Fm-3m BaF2(111) on Fd-3m Ge(110), fit 2 by ML-r2SCAN+rVV10 (remark: this method failed a lab check) => ideal work of separation (W_sep) 0.48 J/m2
R-3m PtTe(0001) on P63/mmc Pt2B(10-10) by ML-r2SCAN+rVV10 (remark: this method failed a lab check) => ideal work of separation (W_sep) 1.50 J/m2
ZnGa2Te4(001) [I-4] covered by Dy2O3(110) [Ia-3], fit 3 by ML-r2SCAN+rVV10 (remark: this method failed a lab check) => ideal work of separation (W_sep) 1.20 J/m2
Fm-3m Na2S(111) on P2/c Lu2WO6(101), fit 3 by ML-r2SCAN+rVV10 (remark: this method failed a lab check) => ideal work of separation (W_sep) 0.73 J/m2